Machine-learning estimates, not calculations

| formula | theory | remark | W$_{sep}$ [J m⁻²] |
|---|---|---|---|
| W(110) (Pm-3n) on GeO$_{2}$(10-11) (P3$_{1}$21) | ML-estimated r2SCAN+rVV10 | this method failed a lab check: work of separation | 3.15 |
| Cmcm NiB(110) on I4/mmm Bi2O2Se(103) | ML-estimated r2SCAN+rVV10 | this method failed a lab check: work of separation | 1.56 |
| LaCuO$_{2}$(01-12) (R-3m) on SrCaSi(001) (Pnma) | ML-estimated r2SCAN+rVV10 | - | 1.02 |
| CuAl$_{2}$(101) (I4/mcm) on Ta$_{2}$C(01-11) (P-3m1) | ML-estimated r2SCAN+rVV10 | - | 3.09 |
| LaCd(100) (Pm-3m) on ZrIr$_{3}$(111) (Pm-3m) | ML-estimated r2SCAN+rVV10 | - | 3.39 |
| Be(0001) (P6$_{3}$/mmc) on TaN(11-20) (P-62m) | ML-estimated r2SCAN+rVV10 | - | 2.47 |
| Fd-3m Co3O4(100) on P4/nmm BiOCl(001) | ML-estimated r2SCAN+rVV10 | - | 0.74 |
| W$_{2}$C(101) (Pbcn) on Mo$_{2}$C(101) (Pbcn) | ML-estimated r2SCAN+rVV10 | - | 6.52 |
| MoS$_{2}$(0001) (R3m) on LaOBr(001) (P4/nmm) | ML-estimated r2SCAN+rVV10 | - | 0.24 |
| LaMg$_{3}$(111) (Fm-3m) on Rb$_{2}$O(111) (Fm-3m) | ML-estimated r2SCAN+rVV10 | this method failed a lab check: work of separation | 1.1 |
| Pnma Nb2C(201) on P-6m2 NbN(10-10) | ML-estimated r2SCAN+rVV10 | - | 3.52 |
| CuAl$_{2}$(211) (I4/mcm) on TiTe$_{2}$(0001) (P-3m1) | ML-estimated r2SCAN+rVV10 | - | 0.81 |